Properties predicted by machine learning for real and hypothetical materials (not first-principles results).

compound & symmetry & case & method & remark & result \\
\hline
NiV$_{2}$Se$_{4}$S$_{2}$ & #12 & - & ML-r2SCAN meta-GGA & - & elastic stiffness C12 17 GPa \\
Nd2Zn & Pnma & neutral Zn vacancy & ML-r2SCAN meta-GGA & 4f moments left out & change in net magnetic moment per vacancy 0.00 μB \\
Pb4Al4GeS12 & P-421c & - & ML-r2SCAN meta-GGA & - & B 32 GPa \\
NH6BeBr3Sb & Pc & - & ML-r2SCAN with spin–orbit coupling & - & CB spin splitting 16 meV \\